Estimated by a model fitted to DFT

film of Pm-3m MgPd(110) on R-3m TlBiTe2(01-12); ML-predicted r²SCAN+rVV10 (remark: this method failed a lab check: work of separation); interfacial work of separation: 1.18 J/m^2
film of Pm-3m TiIr3(110) on Fm-3m Au(100); ML-predicted r²SCAN+rVV10; interfacial work of separation: 3.6 J/m^2
film of I4/mmm Hf3Te2(001) on P63/mmc Zn(0001); ML-predicted r²SCAN+rVV10; interfacial work of separation: 0.51 J/m^2
film of P63/mmc Ti3Al(10-10) on P4/nmm BaHBr(001); ML-predicted r²SCAN+rVV10 (remark: this method failed a lab check: work of separation); interfacial work of separation: 0.94 J/m^2
film of Pm-3m CsPbF3(110) on Pn-3m SiC2N4(110); ML-predicted r²SCAN+rVV10; interfacial work of separation: 0.37 J/m^2
Cmcm TiSi2(021) on Pm-3n Nb3Ge(110); ML-predicted r²SCAN+rVV10; interfacial work of separation: 4.13 J/m^2
R3m InSe(0001) on P-3m1 CaZn2P2(0001); ML-predicted r²SCAN+rVV10; interfacial work of separation: 0.45 J/m^2
film of P63mc AlN(10-10) on P2/c ScNbO4(010); ML-predicted r²SCAN+rVV10; interfacial work of separation: 2.16 J/m^2
Pnma NiSi(001) on Pm-3m SrMg(100); ML-predicted r²SCAN+rVV10; interfacial work of separation: 2.32 J/m^2
film of Cmcm Sr3Sn2O7(100) on Im-3 IrP3(100); ML-predicted r²SCAN+rVV10; interfacial work of separation: 1.22 J/m^2
film of Fm-3m ZrC(100) on I4/mmm Pt2Si(100); ML-predicted r²SCAN+rVV10; interfacial work of separation: 2.69 J/m^2
film of Pm-3m LaPd3(100) on R-3m CuGaO2(01-12); ML-predicted r²SCAN+rVV10 (remark: this method failed a lab check: work of separation); interfacial work of separation: 1.64 J/m^2
film of P21/m V2O5(001) on P-3m1 SrMg2N2(0001); ML-predicted r²SCAN+rVV10; interfacial work of separation: 1.3 J/m^2
film of Fm-3m Pt(100) on R-3c GaF3(10-14); ML-predicted r²SCAN+rVV10 (remark: this method failed a lab check: work of separation); interfacial work of separation: 0.67 J/m^2
Fdd2 Au2O3(110) on R-3m Sr2NBr(10-14); ML-predicted r²SCAN+rVV10; interfacial work of separation: 3.11 J/m^2
Cu(001) on top of Nb-terminated Nb2AlC(0001); ML-predicted r²SCAN+rVV10 (remark: this method has passed no lab check, and failed one on pairs that react); interfacial work of separation: 4.53 J/m^2
P212121 ZnO2H2(001) on P63mc GaN(10-10); ML-predicted r²SCAN+rVV10; interfacial work of separation: 1.87 J/m^2
film of Fm-3m NdTe(100) on I4/mmm Pa(101); ML-predicted r²SCAN+rVV10; interfacial work of separation: 1.85 J/m^2
film of C2/m NbSb2(10-1) on P63/mmc Sc2O2S(0001); ML-predicted r²SCAN+rVV10 (remark: this method failed a lab check: work of separation); interfacial work of separation: 0.29 J/m^2
film of Pm-3m SrMg(100) on P63mc InN(11-20); ML-predicted r²SCAN+rVV10 (remark: this method failed a lab check: work of separation); interfacial work of separation: 2.45 J/m^2
RuAl(110) on top of Ti-terminated Ti3AlC2(0001); ML-predicted r²SCAN+rVV10 (remark: this method has passed no lab check, and failed one on pairs that react); interfacial work of separation: 4.9 J/m^2
film of P6/mmm LaGa2(0001) on I41/a CaWO4(001); ML-predicted r²SCAN+rVV10 (remark: this method failed a lab check: work of separation); interfacial work of separation: 1.4 J/m^2
film of Fm-3m TaC(100) on P213 PtAl(100); ML-predicted r²SCAN+rVV10; interfacial work of separation: 1.83 J/m^2
film of I-43d Y2C3(100) on Im-3m V(100); ML-predicted r²SCAN+rVV10; interfacial work of separation: 3.11 J/m^2